Values estimated by a neural network for materials that may not exist

When YAgW2O8 (space group P3) is calculated with ML-r²SCAN, the static permittivity is 17.2.

We ran ML-r²SCAN+U and HSE06 on Li2LaCrW4O16 (space group P2/c) and found that its static permittivity is 16.2.

When Zn3O4 (space group Cmmm) is calculated with ML-PBEsol+U, the static permittivity is 17.1.

When BaAl2HfO6 (space group R3c) is calculated with ML-r²SCAN, the static permittivity is 16.3.

We ran ML-r²SCAN+U and HSE06 on K2InPuO6 (space group P-1) and found that its static permittivity is 13.7.

When ZrSn2O6 (space group P2) is calculated with ML-r²SCAN and r²SCAN+rVV10, the static permittivity is 14.9.

When CaAgSeF (space group P4/nmm) is calculated with ML-r²SCAN, the static permittivity is 18.6.

When LiZnRhF6 (space group P2/c) is calculated with ML-r²SCAN, the static permittivity is 6.37.

We ran ML-HSEsol on As8PC3N12 (space group R3m) and found that its static permittivity is 6.8.

When Ti3W2O12 (space group Pbcn) is calculated with ML-r²SCAN, the static permittivity is 26.1.

We ran ML-r²SCAN on Sn3WO6 (space group P6_3) and found that its static permittivity is 20.2.

When Al5O3N3 (space group P6_3/mmc) is calculated with ML-r²SCAN, the static permittivity is 8.4.

We ran ML-r²SCAN on SrGeV2O8 (space group C2/m) and found that its static permittivity is 10.5.

When Y2CrO5 (space group Pnma) is calculated with ML-r²SCAN+U, with HSE06's ε∞, the static permittivity is 13.8.

We ran ML-r²SCAN on BaSiV2O8 (space group C2/m) and found that its static permittivity is 10.7.

When HfMoO4 (space group P-4m2) is calculated with ML-r²SCAN+U and HSE06, the static permittivity is 32.9.